Sr₃TbRhO₆ (#167), O vacancy diffusion, ion charge: -2, path: the easiest; ML-HSE06 on a learned potential's paths; diffusion barrier 0.92 eV